# Machine-learning estimates (not simulated directly)

Calculations on the (112) face of ErOs₂SiZr [Cmcm] with ML-r²SCAN yield a ΔE_H* (r2SCAN) of -1.1 eV. Calculations on the (10-14) surface of Y3Ni7Si2 [R-3m] with ML-RPBE yield a RPBE adsorption energy of CO of -2.0 eV. With ML-r²SCAN, we obtain for the (110) face of CaPd₂As₂ [I4/mmm] an adsorption energy of NH₃ calculated with the r²SCAN functional of -0.8 eV. With ML-r²SCAN, we obtain for the (100) face of Sc₆Rh₂Al [Immm] a ΔE_O* (r2SCAN) of -3.8 eV.